## Cu (Fm-3m), dilute Pd solute
ML-r2SCAN results
solution energy E_sol (elemental solute reference): -0.3 eV

## Co (P63/mmc), dilute Nb solute
ML-r2SCAN results
solution energy E_sol (elemental solute reference): 0.0 eV